# Learned estimates of DFT results for materials that may not exist (not calculations)

According to ML-r²SCAN+rVV10, SnLa2Br8 (C2/m) has a mh of 1.85 m_0.

According to ML-r2SCAN meta-GGA, CuAgBa2S2F2 (P-4m2) has a mh of 1.40 m_0.

According to ML-r²SCAN+rVV10, AgLi2I3 (Cc) has a mh of 1.87 m_0.

At the ML-r²SCAN+rVV10 level, YPb2NaCl8 (P2/m) shows a mh of 1.32 m_0.

At the ML-r²SCAN+rVV10 level, C6H18N8O6S2 (P-1) shows a mh of 9.1 m_0.

At the ML-r²SCAN+rVV10 level, CdInAsS (P312) shows a mh of 0.48 m_0.

According to ML-r2SCAN meta-GGA, Cr2PbTl2O8 (R-3m) has a mh of 2.12 m_0.

At the ML-r2SCAN meta-GGA level, Cu2ZnSiTe3Mo (Cm) shows a mh of 0.51 m_0.

At the ML-r²SCAN+rVV10 level, MgGeSe2 (Pmc21) shows a mh of 0.64 m_0.

At the ML-r2SCAN meta-GGA level, Pb3GaV2Mn2O12F (C2/m) shows a mh of 7.4 m_0.

At the ML-r2SCAN meta-GGA level, RhYO2S (P4mm) shows a mh of 1.31 m_0.

At the ML-r2SCAN meta-GGA level, RbOH (P21/m) shows a mh of 3.8 m_0.

At the ML-r²SCAN+rVV10 level, C5H5AuClNO (P-1) shows a mh of 3.7 m_0.

According to ML-r²SCAN+rVV10, Sn7Ti9BaSO31 (Pbcm) has a mh of 6.9 m_0.

At the ML-r²SCAN+U level, CoSrF5 (P21/c) shows a mh of 23.1 m_0.

At the ML model of a calculation of effective masses (r²SCAN on HSE06's structure, without spin-orbit coupling) level, Ca2H2O (P-3m1) shows a direction-averaged hole mass of 0.66 m_0.